Approximate values from a learned model for materials that may not exist (not simulated directly):

With ML-r2SCAN meta-GGA, we obtain for CrMnRhSi [F-43m] a cohesive energy with spin-orbit coupling of 4.58 eV/atom.

Calculations on AlPt2MgLa [I-4m2] with ML-r2SCAN meta-GGA yield a cohesive energy with spin-orbit coupling of 4.96 eV/atom.

Calculations on ZnAuGaMn [F-43m] with ML-r2SCAN meta-GGA yield a cohesive energy with spin-orbit coupling of 2.93 eV/atom.

With ML-r2SCAN meta-GGA, we obtain for Ti3Ir4N [C2/m] a cohesive energy with spin-orbit coupling of 6.52 eV/atom.

With ML-r2SCAN meta-GGA, we obtain for Al2AuPtBa [Imm2] a cohesive energy with spin-orbit coupling of 4.37 eV/atom.

Calculations on ZrYbLiSbP [P4/mmm] with ML-r2SCAN meta-GGA yield a cohesive energy with spin-orbit coupling of 4.14 eV/atom.

With ML-r2SCAN meta-GGA, we obtain for Zr9C2Bi3 [P-3m1] a cohesive energy with spin-orbit coupling of 5.56 eV/atom.

With ML-r2SCAN meta-GGA, we obtain for V2Ir3B5 [Imm2] a cohesive energy with spin-orbit coupling of 6.44 eV/atom.

Calculations on SnGaCu2Ba [P4/nmm] with ML-r2SCAN meta-GGA yield a cohesive energy with spin-orbit coupling of 3.39 eV/atom.

With ML-r2SCAN meta-GGA, we obtain for GaBiAg2Se4 [Pmn21] a cohesive energy with spin-orbit coupling of 2.84 eV/atom.

With ML-r2SCAN meta-GGA, we obtain for GaZnHf4C2 [P-6m2] a cohesive energy with spin-orbit coupling of 6.19 eV/atom.

With ML-r2SCAN meta-GGA, we obtain for YScTa2Al2Si2Rh8 [R3m] a cohesive energy with spin-orbit coupling of 6.00 eV/atom.